crystal, method, remark, W_sep [J m-2]
PtSi(011) (MnP structure) with an Os(0001) overlayer, ML-r²SCAN+rVV10, this method failed a lab check, 3.50
Cr(110) on PtCoO2(11−20) (delafossite structure), ML-r²SCAN+rVV10, this method failed a lab check, 3.82
Co(0001) on B-ended MgB2(0001) (aluminium diboride structure), ML-r²SCAN+rVV10, this method failed a lab check, 5.18
YTaO4(−111) (M′-fergusonite structure) with a RuAl(110) overlayer, ML-r²SCAN+rVV10, this method failed a lab check, 1.21
YVO4(100) (zircon structure) with a Mg(0001) overlayer, ML-r²SCAN+rVV10, this method failed a lab check, 0.86
TaN(10−11) (ε-TaN structure) with a Ca(001) overlayer, ML-r²SCAN+rVV10, this method failed a lab check, 2.16
BeAl2O4(100) (olivine structure) with an Ag(111) overlayer, ML-r²SCAN+rVV10, this method failed a lab check, 1.17
Ti-terminated CaTiO3(010) (orthorhombic perovskite structure) with an Al(001) overlayer, ML-r²SCAN+rVV10, this method failed a lab check, 1.34
SrO(001) (rock salt structure) with a Sb(0001) overlayer, ML-r²SCAN+rVV10, this method failed a lab check, 0.35
GaPO4(01−12) (berlinite structure) with a Pb(111) overlayer, ML-r²SCAN+rVV10, this method failed a lab check, 0.47
CaMoO4(112) (scheelite structure) with an Au(111) overlayer, ML-r²SCAN+rVV10, this method failed a lab check, 0.49
B-terminated TiB2(0001) (aluminium diboride structure) with a Sb(0001) overlayer, ML-r²SCAN+rVV10, this method failed a lab check, 1.43
PbWO4(101) (scheelite structure) with an Ag(001) overlayer, ML-r²SCAN+rVV10, this method failed a lab check, 0.53
Ru(0001) on Mg2SiO4(100) (olivine structure), ML-r²SCAN+rVV10, this method failed a lab check, 1.07
Nb2C(01−11) (anti-CdI2 structure) with an Os(0001) overlayer, ML-r²SCAN+rVV10, this method failed a lab check, 4.80
TiSi-terminated Ti5Si3(0001) (Mn5Si3 structure) with a Ni(001) overlayer, ML-r²SCAN+rVV10, this method failed a lab check, 4.57